These calculated values have been blurred a little, so none is exact

monoclinic HfO2, La–Sc defect pair (La_Hf–Sc_Hf)
functional: approximate HSE06
remark: the host may rearrange around La_Hf–Sc_Hf(+1); a lower state of La_Hf–Sc_Hf(+1) may be missing; the host may rearrange around La_Hf–Sc_Hf(0)
(1+/0) charge transition level above the VBM: 0.28 eV

diamond cubic Si (space group Fd-3m), Zn on Si's site next to interstitial O
functional: approximate HSE06
(0/1-) charge transition level above the VBM: 1.21 eV

α-Al2O3 (space group R-3c), Si–Ti defect pair (Si_Al–Ti_Al)
functional: approximate HSE06
(1+/0) charge transition level above the VBM: 6.09 eV

GaN, C–Ge defect pair (C_N–Ge_Ga)
functional: approximate HSE06
(1+/0) charge transition level above the VBM: 0.04 eV